Surrogate-model predictions for real and hypothetical materials (not first-principles results).

Calculations on the KBr(100) [Fm$\bar{3}$m]/CuAlTe$_{2}$(110) [I$\bar{4}$2d] interface with ML-r2SCAN+rVV10 with HSE06 band edges yield a valence offset (film less substrate) of -2.8 eV. Calculations on the crystalline CrZr/HfSiO$_{4}$ interface, with 7 interfacial O atoms per nm² with ML-r2SCAN (remark: a learned potential made the glass; this method failed a lab check) yield an effective work function of 3.9 eV. Calculations on Li on the Cd site (Li$_{\mathrm{Cd}}$) in orthorhombic RbCdCl$_{3}$ (rubidium cadmium chloride) in Pnma, #62 with ML-HSE06 (remark: further charges may be stable) yield a transition level above valence band (0/-1) of 0.9 eV. Calculations on the junction between Si$_{1-x}$Ge$_{x}$ (x = 0.96875) and Cd$_{x}$Mg$_{1-x}$S (x = 0.1875) on GaAs(001) with ML-HSE06 with spin–orbit coupling (remark: this method failed a lab check) yield a hole barrier from the first layer into the second of 2.5 eV. With ML-r2SCAN+rVV10 with HSE06 band edges, we obtain for the Ba(110)/PbF$_{2}$(110) (fluorite type) interface an electron barrier of 1.3 eV. Calculations on amorphous 89.5SiO$_{2}$–10.5La$_{2}$O$_{3}$ (mol%) with ML-r2SCAN+rVV10 (remark: a learned potential made the glass) yield a formation energy of -3.1 eV/atom. Calculations on GaAs0.625Sb0.375/In0.75Al0.125Ga0.125As on AlSb(001) with ML-HSE06 with spin–orbit coupling (remark: this method failed a lab check) yield a hole barrier from the first layer into the second of 0.4 eV. With ML-RPBE, we obtain for tetragonal Ca$_{4}$PdPt(102) surface in P4/mmm, #123 an adsorption energy of H by RPBE of -0.5 eV. Calculations on trigonal Sb$_{4}$PTe$_{7}$ in P$\bar{3}$m1, #164 with ML-r2SCAN yield a formation energy of 0.0 eV per atom. With ML-r2SCAN, we obtain for cubic BaLa$_{2}$Lu$_{2}$O$_{7}$ in P$\bar{4}$3m, #215 an electronic permittivity of 4.3. Calculations on the LiZnN(110) [F$\bar{4}$3m]/WSe$_{2}$(0001) [P6$_{3}$/mmc] interface with ML-r2SCAN+rVV10 with HSE06 band edges yield a valence offset (film less substrate) of 0.6 eV. With ML-HSE06, we obtain for amorphous 40.6La$_{2}$O$_{3}$–55.1SiO$_{2}$–4.3Al$_{2}$O$_{3}$ (mol%) (remark: a learned potential made the glass) an estimated gap with tail states of 5.6 eV. With ML-r2SCAN with HSE06 band edges, we obtain for SrSi on InAlAs2(001) (remark: this method failed a lab check) an electron barrier of 0.2 eV. With ML-HSE06, we obtain for interstitial Se in Li3PSe4 in Imm2 (remark: further charges may be stable) a transition level above valence band (+1/0) of 0.5 eV. With ML-r2SCAN, we obtain for a-B$_{59}$Ni$_{22}$H$_{19}$ (2.031 g/cc) (remark: a learned potential made the glass) a static dielectric constant of 14. With ML-r2SCAN and r2SCAN+rVV10, we obtain for Li$_2$Se$_4$SrTi in #217 a static dielectric constant of 11. With ML-r2SCAN, we obtain for cubic YPSe in P2$_{1}$3, #198 a mean electron effective mass of 1.2 electron masses. With ML-HSE06, we obtain for monoclinic BaCa$_{2}$Si$_{21}$N$_{30}$ in Pc, #7 an electronic permittivity of 3.9. Calculations on triclinic RbAs$_{2}$S$_{4}$ in P1, #1 with ML-r2SCAN+rVV10 yield a mean lattice thermal conductivity with one isotope of each element at 300 K by the Boltzmann equation in r2SCAN of 0.4 W/(m K). With ML-r2SCAN, we obtain for a-Si$_{0.5}$La$_{0.35}$Y$_{0.15}$O$_{1.597}$N$_{0.102}$ (remark: a learned potential made the glass) a formation energy of -3.3 eV/atom. With ML-HSE06, we obtain for orthorhombic Y$_{7}$BiSeS$_{7}$Cl$_{8}$ in Pmmn, #59 an estimated band gap of 2.8 eV. Calculations on Zn0.75Mg0.25Se/ZnS on Al0.75Ga0.25P(001) with ML-HSE06 with spin–orbit coupling (remark: this method failed a lab check) yield an electron barrier from the first layer into the second of 0.1 eV. Calculations on the Lu$_{2}$O$_{3}$(110) [Ia$\bar{3}$]/NaInS$_{2}$(10$\bar{1}$1) [R$\bar{3}$m] interface with ML-r2SCAN+rVV10 with HSE06 band edges yield a valence offset (film less substrate) of -0.6 eV. With ML-SCAN, we obtain for hexagonal In$_{4}$PbSb$_{2}$ in P6$_{3}$/mmc, #194 a formation energy of 0.0 eV per atom.